Machine-learning estimates, not calculations

wurtzite GaN, complex of a Cl_i interstitial and a Li interstitial by surrogate HSE06 -> binding energy of the pair in charge state +2 -0.06 eV